Surrogate-model predictions

formula & symmetry & case & theory & remark & result \\
\hline
wurtzite ZnO & - & F substituting for O directly beside Hf substituting for Zn & ML-HSE06 & shallow levels aren't counted & +3/+1 level relative to the VBM 2.32 eV \\
rutile SnO2 & - & Si on O's site next to Ta on Sn's site & ML-HSE06 & shallow levels aren't counted & transition level above valence band (+7/+5) 0.88 eV \\
Al2O3 & - & Sb_Al with a neighbouring V_Al [-1], θ-phase & estimated HSE06 & - & migration barrier 3.07 eV \\
anatase TiO2 & - & O on Ti's site next to interstitial Mn & ML-estimated HSE06 & - & binding energy for all-neutral constituents 2.18 eV \\
diamond (C) & - & first-neighbour pair formed by Mg at a site normally held by C and Te on the C sublattice & estimated HSE06 & - & fixed-charge binding energy (q = +1) 5.01 eV \\
quartz (SiO2) & P3221 & nearest-neighbour configuration of one Y atom in place of a host Si atom and Al at a site normally held by Si & surrogate HSE06 & - & binding energy of the neutral pair 1.17 eV \\
wurtzite BeO & - & S on the O site paired with a O vacancy in the 0 charge state & ML-estimated r2SCAN & - & rate-limiting migration barrier 5.15 eV \\
β-Si3N4 & - & V_Si defect and substitutional Sn on the Si site on neighbouring sites & surrogate HSE06 & - & charge-conserving binding energy for Sn_Si(0) + v_Si(0) + h⁺ → Sn_Si–v_Si(+1) 1.29 eV \\
diamond cubic Si & Fd-3m & Pd_Si-Pd_Si complex & ML-HSE06 & shallow levels aren't counted & ε(+2/+1) referenced to the valence band edge 0.05 eV \\
wurtzite AlN & P63mc & Ta occupying one Al site in the first coordination shell of P occupying one N site & estimated HSE06 & - & binding energy for all-neutral constituents 0.62 eV \\
bulk hexagonal BN & - & single Ta atom replacing B as a nearest neighbour of a single C atom replacing N & surrogate HSE06 & shallow levels aren't counted & transition level above valence band (0/-1) 4.45 eV \\
HfZrO4 & - & mobile interstitial Al in the +1 charge state, ordered ferroelectric & ML-estimated r2SCAN & - & migration barrier 1.89 eV \\
wurtzite GaN & P63mc & Sn_Ga-K_i pair & estimated HSE06 & - & binding energy (positive if they attract) (between neutral defects) -0.23 eV \\
InGaZnO4 & P2/m & Nb on In's site next to Ta on In's site, an ordered alloy & surrogate HSE06 & - & binding energy (positive if they attract) (between neutral defects) -0.85 eV \\
cuprite Cu2O & - & interstitial vanadium diffusion, +1 charge state & ML-estimated DFT-r2SCAN & - & migration barrier 0.65 eV \\
rock-salt TiN & - & Ba_Ti bound to a nearest-neighbour Ti vacancy & estimated r2SCAN & - & kinetic barrier to long-range diffusion 4.17 eV \\